Surrogate-model predictions

compound & method & remark & work of separation W$_{sep}$ [J/m^2] \\
\hline
Si$_{2}$N$_{2}$O(100) covered by Ba$_{3}$P$_{2}$O$_{8}$(0001) & surrogate r2SCAN+rVV10 & - & 0.67 \\
I4/mmm SrO2(001) on Fd-3m C(110) & surrogate r2SCAN+rVV10 & - & 0.52 \\
I4/mmm TiH2(112) on P63/mmc BaAgP(0001) & surrogate r2SCAN+rVV10 & this method failed a lab check: work of separation & 0.69 \\
BaSnO$_{3}$(100) covered by CoB(110) & surrogate r2SCAN+rVV10 & this method failed a lab check: work of separation & 2.63 \\